Rough figures, taken from calculations and perturbed at random

approximate HSE06 gives the S_C substitutional defect adjacent to Be on the Si sublattice in 4H-SiC a reaction energy gain for Be_Si(-2) + S_C(+2) → Be_Si–S_C(0) of 3.43 eV.